{"formula": "amorphous Sb29Si8S63", "xc": "an ML model of a learned potential", "mass density (ρ) [g/cm3]": 3.40}
{"formula": "amorphous Se35Sb15Si6S44", "xc": "an ML model of a learned potential", "mass density (ρ) [g/cm3]": 3.52}
{"formula": "a-Si–Y–Mg–O (17.3 at.% Si, 11.2 at.% Y, 10 at.% Mg and 61.5 at.% O)", "xc": "an ML model of a learned potential", "mass density (ρ) [g/cm3]": 3.46}
{"formula": "a-Si–Y–O–N (24.3 at.% Si, 15.5 at.% Y, 36.7 at.% O and 23.5 at.% N)", "xc": "an ML model of a learned potential", "mass density (ρ) [g/cm3]": 3.83}
{"formula": "a-GeSiAsTeSe (atomic ratio Ge:Si:As:Te:Se = 14:9:32:10:35)", "xc": "an ML model of a learned potential", "mass density (ρ) [g/cm3]": 4.25}
{"formula": "amorphous Ta53Sc25As18Al4 oxynitride with 23% N", "xc": "an ML model of a learned potential", "mass density (ρ) [g/cm3]": 6.08}
{"formula": "a-Si–Al–La–O (20.8 at.% Si, 10.8 at.% Al, 4.3 at.% La and 64.2 at.% O)", "xc": "an ML model of a learned potential", "mass density (ρ) [g/cm3]": 2.89}
{"formula": "a-La–Te–Al–Y–O (16.3 at.% La, 14.8 at.% Te, 4.8 at.% Al, 1.1 at.% Y and 63 at.% O)", "xc": "an ML model of a learned potential", "mass density (ρ) [g/cm3]": 5.18}
{"formula": "amorphous Y93Al7 oxide", "xc": "an ML model of a learned potential", "mass density (ρ) [g/cm3]": 4.78}
{"formula": "a-GeAsSbTeSe (atomic ratio Ge:As:Sb:Te:Se = 28:4:19:28:21)", "xc": "an ML model of a learned potential", "mass density (ρ) [g/cm3]": 5.32}
{"formula": "a-AsSbSe (atomic ratio As:Sb:Se = 20:27:53)", "xc": "an ML model of a learned potential", "mass density (ρ) [g/cm3]": 4.89}
{"formula": "amorphous Sr37Si33Y30 oxide", "xc": "an ML model of a learned potential", "mass density (ρ) [g/cm3]": 4.12}